Machine-learning estimates, not calculations

According to estimated r2SCAN+rVV10, a hexagonal Pd2Si(11-21)/cubic Rb2Se(111) junction (remark: this method failed a lab check: work of separation) has an interfacial work of separation of 0.53 J/m2. At the estimated r2SCAN+rVV10 level, an orthorhombic CaTi2O4(021)/cubic Ir(111) junction shows an interfacial work of separation of 3.92 J/m2. According to estimated r2SCAN+rVV10, a monoclinic LaTaO4(001)/tetragonal NiF2(100) junction has an interfacial work of separation of 1.26 J/m2. According to estimated r2SCAN+rVV10, P63/mmc Be(10-10) on Immm K2PtS2(001) (remark: this method failed a lab check: work of separation) has an interfacial work of separation of 0.41 J/m2. According to estimated r2SCAN+rVV10, a cubic ScSe(100)/β-Ta2N(0001) junction has an interfacial work of separation of 2.43 J/m2. According to estimated r2SCAN+rVV10, a cubic YSe(100)/cubic Pd3Sn(100) junction has an interfacial work of separation of 2.72 J/m2. According to estimated r2SCAN+rVV10, a fcc Rh(100)/fcc Al(110) junction has an interfacial work of separation of 5.61 J/m2. At the estimated r2SCAN+rVV10 level, a fcc Th(100)/hexagonal AuSn(10-10) junction shows an interfacial work of separation of 2.75 J/m2. At the estimated r2SCAN+rVV10 level, a tetragonal InBi(001)/tetragonal MnAl(001) junction shows an interfacial work of separation of 1.57 J/m2. According to estimated r2SCAN+rVV10, an antiperovskite Sr3BiN(110)/Ruddlesden-Popper Ba2ZrS4(001) junction has an interfacial work of separation of 0.61 J/m2. At the estimated r2SCAN+rVV10 level, a monoclinic TiO(20-1)/tetragonal CoGa3(001) junction shows an interfacial work of separation of 2.35 J/m2. According to estimated r2SCAN+rVV10, a γ′-Cu3Al(021)/orthorhombic ScSi(001) junction has an interfacial work of separation of 2.41 J/m2. According to estimated r2SCAN+rVV10, a rhombohedral Ti5Al2C3(0001)/monoclinic SrAl4O7(100) junction (remark: this method failed a lab check: work of separation) has an interfacial work of separation of 2.13 J/m2. At the estimated r2SCAN+rVV10 level, a hexagonal Tm(0001)/hexagonal Ti(0001) junction shows an interfacial work of separation of 3.22 J/m2. At the estimated r2SCAN+rVV10 level, a rhombohedral Ni3S2(10-11)/cubic GaAs(100) junction (remark: this method failed a lab check: work of separation) shows an interfacial work of separation of 1.28 J/m2. At the estimated r2SCAN+rVV10 level, C2/m TaTe2(20-1) on P-3m1 AgScSe2(10-10) (remark: this method failed a lab check: work of separation) shows an interfacial work of separation of 0.34 J/m2. According to estimated r2SCAN+rVV10, a ferroelectric orthorhombic HfO2(100)/cubic RbCl(100) junction has an interfacial work of separation of 0.47 J/m2. According to estimated r2SCAN+rVV10, a cubic LaPd3(111)/orthorhombic LaYO3(110) junction (remark: this method failed a lab check: work of separation) has an interfacial work of separation of 1.72 J/m2. At the estimated r2SCAN+rVV10 level, Ibam Ti6Ge5(010) on P63/mmc TlInS2(10-10) (remark: this method failed a lab check: work of separation) shows an interfacial work of separation of 1.16 J/m2. At the estimated r2SCAN+rVV10 level, an orthorhombic Ta5B6(010)/tetragonal MnF2(100) junction (remark: this method failed a lab check: work of separation) shows an interfacial work of separation of 1.46 J/m2. At the estimated r2SCAN+rVV10 level, Bi(0001) on Ti-terminated Ti5Si3(0001) (remark: this method has passed no lab check, and failed one on pairs that react) shows an interfacial work of separation of 2 J/m2. According to estimated r2SCAN+rVV10, a cubic YIr2(100)/fcc Au(100) junction has an interfacial work of separation of 3.39 J/m2. At the estimated r2SCAN+rVV10 level, P63mc CdS(0001)A on Pnma SrCaSi(001) shows an interfacial work of separation of 1.43 J/m2. According to estimated r2SCAN+rVV10, a hcp Tl(10-10)/α-B6O(01-12) junction (remark: this method failed a lab check: work of separation) has an interfacial work of separation of 1.56 J/m2. At the estimated r2SCAN+rVV10 level, Sc(0001) on Ti-ended TiB2(0001) (aluminium diboride structure) (remark: this method has passed no lab check, and failed one on pairs that react) shows an interfacial work of separation of 3.45 J/m2. At the estimated r2SCAN+rVV10 level, Pm-3m NdZn(111) on Cmce Ga(100) shows an interfacial work of separation of 2.23 J/m2. At the estimated r2SCAN+rVV10 level, a L12 ThRh3(110)/cubic Na2Se(111) junction (remark: this method failed a lab check: work of separation) shows an interfacial work of separation of 1.21 J/m2. At the estimated r2SCAN+rVV10 level, a hexagonal Ta2GaC(0001)/monoclinic As2Te3(100) junction (remark: this method failed a lab check: work of separation) shows an interfacial work of separation of 3.1 J/m2. According to estimated r2SCAN+rVV10, RuAl(110) on Ta2Si(112) (remark: this method has passed no lab check, and failed one on pairs that react) has an interfacial work of separation of 4.23 J/m2. According to estimated r2SCAN+rVV10, a pyrite-type CuS2(100)/cubic BaNbO3(100) junction has an interfacial work of separation of 1.83 J/m2. According to estimated r2SCAN+rVV10, Fm-3m Ir(111) on Pnma Ni2Ge(101) has an interfacial work of separation of 4.07 J/m2. According to estimated r2SCAN+rVV10, a monoclinic SrGa4O7(100)/tetragonal ZnF2(101) junction has an interfacial work of separation of 1.51 J/m2.